{"formula": "V4Cr3Mo", "sg": "R3, no. 146", "xc": "ML-r²SCAN", "formation energy from the elements [eV atom⁻¹]": 0.03}